Estimated by a model fitted to DFT

compound & symmetry & system & method & remark & result \\
\hline
3C-silicon carbide & F$\bar{4}$3m & Li at an interstitial site neighboring N at an interstitial site & surrogate HSE & shallow levels aren't counted & (2+/+) defect level below the bottom of the conduction band 1.87 eV \\
monoclinic ZrO2 & P21/c & interstitial Cr next to interstitial Ni & surrogate HSE & shallow levels aren't counted & donor ionization energy (+/0) 1.37 eV \\
monoclinic hafnium oxide & P2$_{1}$/c & Li-for-Hf substitution neighboring a Re-for-Hf substitution & ML-predicted HSE & shallow levels aren't counted & (0/-) defect level below the bottom of the conduction band 2.99 eV \\
zinc-blende GeSi & - & N-for-Ge substitution neighboring a Se-for-Ge substitution, ordered alloy structure & ML-HSE & shallow levels aren't counted & donor ionization energy (+/0) 0.08 eV \\